Values estimated by a neural network

compound; functional; remark; predicted gap with tail states [eV]
non-crystalline Si0.54Al0.41Ti0.05O1.8; ML-HSE06; a learned potential made the glass; 4.69